Machine-learned estimates follow: all values approximate what the named method would give, and none is a calculation or measurement. Some random noise has been added.

Note that the ML-predicted r2SCAN relaxed separation work for Pt (111) on Ti-terminated Ti2AlC (0001) with 3.5 atoms/nm² of B between them (remark: not checked against measurements) is about 5.11 J/m2.
For the Tl (0001)-on-TiC (001) interface carrying O at 10.0 atoms per nm² (remark: this method has passed no lab check, and failed one on pairs that react), ML-predicted r2SCAN+rVV10 gives the relaxed separation work as about 0.7 J/m2.
For Na on Ge's site next to interstitial Na in zinc-blende SiGe (F-43m, an ordered alloy), the binding energy (positive if they attract) (between neutral defects) expected from ML-predicted HSE06 is 2.1 eV.
Next is Sr on Si's site next to interstitial Ag in Si2N2O (Cmc21), where ML-predicted HSE06 puts the binding energy (positive if they attract) (between neutral defects) at 6.0 eV.
For the C-W pair (C<sub>Sb</sub>–W<sub>i</sub>) in gallium antimonide, the complex binding energy (neutral defects, energy cost of separating the pair) expected from ML-predicted HSE06 is 1.4 eV.
Here the segregation energy (energy change on moving the dopant from inside the semiconductor to its most stable interface site) for an extra Ag atom between lattice sites at the interface between Nb and Si (100) (remark: an idealized interface) is given by ML-predicted r2SCAN as -1.97 eV.
If ML-predicted r2SCAN is used for Bi (0001) bonded to MoSi2 (110) with a sheet density of 2.4e14 Cl atoms per cm² in between (remark: not checked against measurements), the resulting relaxed separation work is about 0.3 J/m2.
The short answer is that the ML-predicted HSE06 E_bind (neutral pair from neutral constituents, positive means attraction) for a complex of a S-for-Ge substitution and a Mn-for-Si substitution in zinc-blende SiGe (chemically ordered alloy) is 2.3 eV.
Turning to the Cr_Si-Sᵢ complex in zinc blende Si₀.₅Ge₀.₅ (an ordered alloy), the ML-predicted HSE06 binding energy Eb (> 0 is attractive) for neutral pair from neutral constituents amounts to about 1.87 eV.
The ML-predicted r2SCAN number for the bulk-to-interface segregation energy of the Cd/Si (100) heterointerface hosting an extra Pt atom between lattice sites (remark: an idealized interface) is -2.9 eV.
Next is the In (101)/N-terminated tungsten carbide-type TaN (0001) stack with O at 1/4 monolayer coverage between the layers (remark: this method has passed no lab check, and failed one on pairs that react), where ML-predicted r2SCAN+rVV10 puts the work of separation at about 2.13 J/m2.
Q: What is the ML-predicted HSE06 binding energy (positive if they attract) (between neutral defects) for a pair made of a vanadium interstitial defect and a substitutional niobium impurity in Si? A: about 1.9 eV.
Entry for the N-on-Ge substitution at the interface between Bi (arsenic type) and Ge (111) (remark: an idealized interface): ML-predicted r2SCAN segregation energy (minimum dopant energy over interface sites minus its energy within the semiconductor) = -0.8 eV.
Within ML-predicted HSE06, the Eb (neutral pair from neutral constituents, isolated defects minus complex) for the zirconium–fluorine complex (Zrᵢ–Fᵢ) in zinc-blende SiGe (alloy in an ordered configuration) comes to 1.42 eV.
The value we adopt for the ML-predicted r2SCAN+rVV10 interfacial work of separation of the interface between Cu (111) and B-terminated NbB2 (0001) containing 6.7 atoms of C per square nanometre (remark: this method has passed no lab check, and failed one on pairs that react) is 2.1 J/m2.
The ML-predicted r2SCAN result for the dopant segregation energy of the NbNi3/Si (100) interface with the Pt interstitial (remark: an idealized interface) is about -2.0 eV.
For a system consisting of the oxygen–sodium complex (O_i–Na_i) in zinc-blende Si0.5Ge0.5 (an ordered alloy), the ML-predicted HSE06 pair binding energy for neutral defects (positive if bound) is 0.8 eV.
